Hf₂Ga deposited on GaN(0001̄)
functional: ML-r2SCAN
energy per unit interface area: -1.8 J/m²

ScIn₃ deposited on Si(110)
functional: ML-r2SCAN
energy per unit interface area: 0.7 J/m²

HfPd₃ deposited on diamond(110)
functional: ML-r2SCAN
energy per unit interface area: 4.7 J/m²

Sc5Si3 on CdZnTe2(001)
functional: ML-r2SCAN
energy per unit interface area: -0.2 J/m²

YB₂ deposited on Ga₂AsSb(001)
functional: ML-r2SCAN
energy per unit interface area: 0.3 J/m²

HfSi on AlGaAs2(110)
functional: ML-r2SCAN
energy per unit interface area: 1.0 J/m²

ErH2 on GaN(10-10)
functional: ML-r2SCAN
energy per unit interface area: 0.5 J/m²

NiSb₂ deposited on Si(110)
functional: ML-r2SCAN
energy per unit interface area: 0.6 J/m²

RuO₂ deposited on H-terminated diamond(111)
functional: ML-r2SCAN
energy per unit interface area: 0.2 J/m²

ScAs on BAs(001)
functional: ML-r2SCAN
energy per unit interface area: 1.1 J/m²

TiPt₈ deposited on GaAs(110)
functional: ML-r2SCAN
energy per unit interface area: 0.2 J/m²

HfGa₃ deposited on Si(111)
functional: ML-r2SCAN
energy per unit interface area: 1.0 J/m²